Machine-learning estimates, not calculations

FeNi<sub>3</sub>(100) (Pm-3m)/MnSe(100) (Fm-3m) junction by ML-r2SCAN+rVV10 (remark: this method failed a lab check: work of separation) → work of separation W<sub>sep</sub> 1.94 J/m²
Pm-3m HoRh(111) on Pm-3m Pd3Sn(111) by ML-r2SCAN+rVV10 → work of separation W<sub>sep</sub> 2.99 J/m²
Pnma NiGe(011) on Pm-3m FeNi3(110) by ML-r2SCAN+rVV10 → work of separation W<sub>sep</sub> 3.32 J/m²
NbB(010) (Cmcm)/NbP(103) (I4<sub>1</sub>md) junction by ML-r2SCAN+rVV10 → work of separation W<sub>sep</sub> 4.54 J/m²
Li(111) (Im-3m)/Li<sub>3</sub>P(0001) (P6<sub>3</sub>/mmc) junction by ML-r2SCAN+rVV10 (remark: this method failed a lab check: work of separation) → work of separation W<sub>sep</sub> 0.82 J/m²
Ti<sub>5</sub>Si<sub>4</sub>(100) (P4<sub>1</sub>2<sub>1</sub>2)/NaHoS<sub>2</sub>(0001) (R-3m) junction by ML-r2SCAN+rVV10 (remark: this method failed a lab check: work of separation) → work of separation W<sub>sep</sub> 1.06 J/m²
P42/mnm IrO2(110) on I4/mcm Zr2Ni(101) by ML-r2SCAN+rVV10 → work of separation W<sub>sep</sub> 5.74 J/m²
TaN(10-10) (P-6m2)/RbCl(100) (Fm-3m) junction by ML-r2SCAN+rVV10 (remark: this method failed a lab check: work of separation) → work of separation W<sub>sep</sub> 0.26 J/m²
C2/m TiO(001) on Fm-3m YH2(110) by ML-r2SCAN+rVV10 → work of separation W<sub>sep</sub> 2.03 J/m²
Pm-3m Sr3SnO(100) on Cmcm ZrSi(111) by ML-r2SCAN+rVV10 → work of separation W<sub>sep</sub> 1.4 J/m²
Tl(0001) (P6<sub>3</sub>/mmc)/RuAl(110) (Pm-3m) junction by ML-r2SCAN+rVV10 → work of separation W<sub>sep</sub> 2.03 J/m²
Fm-3m Ca(111) on Fm-3m SrTe(100) by ML-r2SCAN+rVV10 (remark: this method failed a lab check: work of separation) → work of separation W<sub>sep</sub> 0.6 J/m²
MoN(11-20) (P6<sub>3</sub>mc)/BaAg<sub>5</sub>(0001) (P6/mmm) junction by ML-r2SCAN+rVV10 → work of separation W<sub>sep</sub> 2.4 J/m²
BaCl<sub>2</sub>(001) (Pnma)/CdTe(111)A (F-43m) junction by ML-r2SCAN+rVV10 → work of separation W<sub>sep</sub> 0.5 J/m²
Fm-3m HfB12(111) on P63/mmc Nb2AlC(0001) by ML-r2SCAN+rVV10 → work of separation W<sub>sep</sub> 7.97 J/m²
TiW(100) (Fd-3m) [bcc (100)]/MgO(100) (Fm-3m) junction by ML-r2SCAN+rVV10 (remark: this method failed a lab check: work of separation) → work of separation W<sub>sep</sub> 0.9 J/m²